Machine-learning estimates, not calculations

{"formula": "BaNiO3(11-20) [P63/mmc]/MgSb2O6(001) [P42/mnm] interface", "xc": "ML-estimated r²SCAN+rVV10", "separation work [J m-2]": 1.79}
{"formula": "ThP(100) [Fm-3m]/Cu2ZnGeS4(001) [I-42m] interface", "xc": "ML-estimated r²SCAN+rVV10", "remark": "this method failed a lab check: work of separation", "separation work [J m-2]": 1.15}
{"formula": "NiAs(10-10) [P63/mmc]/MoTe2(0001) [P63/mmc] interface", "xc": "ML-estimated r²SCAN+rVV10", "remark": "this method failed a lab check: work of separation", "separation work [J m-2]": 0.38}
{"formula": "Sc2Si2O7(010) [C2/m]/Y3TaO7(110) [C2221] interface", "xc": "ML-estimated r²SCAN+rVV10", "separation work [J m-2]": 1.63}
{"formula": "TiAl-terminated antiperovskite-type Ti3AlN(111)/Pd(111) interface", "xc": "ML-estimated r²SCAN+rVV10", "remark": "this method has passed no lab check, and failed one on pairs that react", "ideal work of separation (W_sep) [J m-2]": 5.26}
{"formula": "NbN(10-10) [P-6m2]/TaAs(103) [I41md] interface", "xc": "ML-estimated r²SCAN+rVV10", "separation work [J m-2]": 1.06}
{"formula": "IrF3(10-14) [R-3c]/AlInP2(100) [P-4m2] [zincblende (110)] interface", "xc": "ML-estimated r²SCAN+rVV10", "separation work [J m-2]": 2.91}
{"formula": "R-3 CaSnO3(01-12) on I-42d MgGeAs2(100)", "xc": "ML-estimated r²SCAN+rVV10", "separation work [J m-2]": 1.39}
{"formula": "SiC(10−10) (4H type)/Pd(111) interface", "xc": "ML-estimated r²SCAN+rVV10", "remark": "this method failed its lab check", "ideal work of separation (W_sep) [J m-2]": 3.56}
{"formula": "Co2MnAl(110) [Fm-3m]/ZnAl2Te4(100) [I-4] interface", "xc": "ML-estimated r²SCAN+rVV10", "remark": "this method failed a lab check: work of separation", "separation work [J m-2]": 1.15}
{"formula": "I4/mmm MoSi2(001) on Pm-3m TmIn3(100)", "xc": "ML-estimated r²SCAN+rVV10", "separation work [J m-2]": 2.57}
{"formula": "PtIn2(111) [Fm-3m]/Na(110) [Im-3m] interface", "xc": "ML-estimated r²SCAN+rVV10", "separation work [J m-2]": 1.18}
{"formula": "V3B2(100) [P4/mbm]/Cu3Sn(100) [Pmmn] interface", "xc": "ML-estimated r²SCAN+rVV10", "separation work [J m-2]": 3.15}
{"formula": "YIr2(110) [Fd-3m]/BiVO4(010) [Pbcn] interface", "xc": "ML-estimated r²SCAN+rVV10", "remark": "this method failed a lab check: work of separation", "separation work [J m-2]": 2.33}
{"formula": "RuB2(001) [Pmmn]/V2B3(010) [Cmcm] interface", "xc": "ML-estimated r²SCAN+rVV10", "separation work [J m-2]": 5.15}
{"formula": "PrCd(100) [Pm-3m]/YOF(0001) [R-3m] interface", "xc": "ML-estimated r²SCAN+rVV10", "remark": "this method failed a lab check: work of separation", "separation work [J m-2]": 0.58}
{"formula": "V8N(110) [P42/mnm]/Ba3P4(110) [Fdd2] interface", "xc": "ML-estimated r²SCAN+rVV10", "remark": "this method failed a lab check: work of separation", "separation work [J m-2]": 2.77}
{"formula": "CuZn(110) on WSi-ended W5Si3(110) (W5Si3 structure)", "xc": "ML-estimated r²SCAN+rVV10", "remark": "this method has passed no lab check, and failed one on pairs that react", "ideal work of separation (W_sep) [J m-2]": 3.6}
{"formula": "Cr3Si(110) [Pm-3n]/Gd2Sn2O7(110) [Fd-3m] interface", "xc": "ML-estimated r²SCAN+rVV10", "remark": "this method failed a lab check: work of separation", "separation work [J m-2]": 2.5}
{"formula": "Pm-3n V3Sb(110) on Pm-3m HfIr3(111)", "xc": "ML-estimated r²SCAN+rVV10", "separation work [J m-2]": 5.31}
{"formula": "Pm-3m TbHg(110) on Fm-3m YH2(111)", "xc": "ML-estimated r²SCAN+rVV10", "separation work [J m-2]": 1.6}
{"formula": "YPt2(111) [Fd-3m]/Ba3P2O8(0001) [R-3m] interface", "xc": "ML-estimated r²SCAN+rVV10", "remark": "this method failed a lab check: work of separation", "separation work [J m-2]": 1.54}
{"formula": "R-3 MnTiO3(0001) on P-4m2 CdZnTe2(100) [zincblende (110)]", "xc": "ML-estimated r²SCAN+rVV10", "separation work [J m-2]": 0.56}
{"formula": "Sr-terminated cubic perovskite-type SrVO3(001)/Ni(001) interface", "xc": "ML-estimated r²SCAN+rVV10", "remark": "this method has passed no lab check, and failed one on pairs that react", "ideal work of separation (W_sep) [J m-2]": 1.38}
{"formula": "PtSb(10-10) [P63/mmc]/Pd7Se4(110) [P21212] interface", "xc": "ML-estimated r²SCAN+rVV10", "separation work [J m-2]": 1.68}
{"formula": "CuAu3(110) [Pm-3m]/ZrPtGe(001) [Pnma] interface", "xc": "ML-estimated r²SCAN+rVV10", "separation work [J m-2]": 2.86}
{"formula": "HfO2(111) [Fm-3m]/LiO(0001) [P63/mmc] interface", "xc": "ML-estimated r²SCAN+rVV10", "separation work [J m-2]": 0.73}
{"formula": "Pmn21 Cu2ZnSiS4(010) on P-3m1 SrMg2As2(0001)", "xc": "ML-estimated r²SCAN+rVV10", "separation work [J m-2]": 0.67}
{"formula": "Ti4O5(100) [I4/m]/Nb4N5(100) [I4/m] interface", "xc": "ML-estimated r²SCAN+rVV10", "separation work [J m-2]": 4.09}
{"formula": "Rh(110) [Fm-3m]/Ra(110) [Im-3m] interface", "xc": "ML-estimated r²SCAN+rVV10", "separation work [J m-2]": 2.7}
{"formula": "P4/mmm CoPt(101) on C2/c SrAl4O7(100)", "xc": "ML-estimated r²SCAN+rVV10", "remark": "this method failed a lab check: work of separation", "separation work [J m-2]": 0.79}
{"formula": "Hf(10-10) [P63/mmc]/CoSi2(111) [Fm-3m] interface", "xc": "ML-estimated r²SCAN+rVV10", "separation work [J m-2]": 4}